| Formula | Space group | Method | Result |
|---|---|---|---|
| Ba2Cr3O6 | I-43m | ML-DFT (r2SCAN) | high-frequency dielectric constant ε$_{∞}$ (r2SCAN) 5.69 |
| TaSbF10 | P-1 | ML-r2SCAN and r2SCAN+rVV10 | electronic contribution to the dielectric constant 2.16 |
| Li4Ca4Sb3As | P-62m | ML-DFT (r2SCAN) | high-frequency dielectric constant ε$_{∞}$ (r2SCAN) 8.6 |
| C$_{14}$H$_{18}$O$_{7}$ | No. 84 | ML-hybrid DFT (HSE06) | electronic contribution to the dielectric constant 2.41 |
| Na$_{3}$CrO$_{4}$ | No. 62 | ML-DFT (r2SCAN) | electronic contribution to the dielectric constant 3.08 |
| Au$_{2}$Hf$_{2}$O$_{7}$ | No. 227 | ML-DFT (r2SCAN) | high-frequency dielectric constant ε$_{∞}$ (r2SCAN) 6.76 |
| SrZn2MoN4 | Pc | ML-DFT (r2SCAN) | high-frequency dielectric constant ε$_{∞}$ (r2SCAN) 6.46 |
| Y(TeO$_{4}$)(OH) | No. 15 | ML-DFT (r2SCAN) | high-frequency dielectric constant ε$_{∞}$ (r2SCAN) 3.44 |
| Pr$_{2}$MgMo$_{3}$O$_{13}$ | No. 166 | ML-HSE06, on the structure from r2SCAN | optical dielectric constant ε$_{∞}$ calculated with HSE06 3.26 |
| In$_{2}$TiO$_{5}$ | No. 2 | ML-DFT (r2SCAN) | electronic contribution to the dielectric constant 4.47 |
| SrTeO$_{3}$ | No. 11 | ML-HSE06, on the structure from r2SCAN+rVV10 | optical dielectric constant ε$_{∞}$ calculated with HSE06 3.60 |
| Ba2Zr3O8 | C2/m | ML-DFT (r2SCAN) | high-frequency dielectric constant ε$_{∞}$ (r2SCAN) 3.72 |
| BeGa$_{2}$SiN$_{4}$ | No. 4 | ML-DFT (r2SCAN) | high-frequency dielectric constant ε$_{∞}$ (r2SCAN) 4.81 |
| ScTh3P2O3N | P21/m | ML-r2SCANh | electronic contribution to the dielectric constant 8.1 |
| Li$_{3}$Fe(PO$_{4}$)$_{2}$ | No. 15 | ML-r2SCAN+U and HSE06 | electronic contribution to the dielectric constant 2.96 |
| HoSeH | No. 62 | ML-hybrid DFT (HSE06) | electronic contribution to the dielectric constant 7.40 |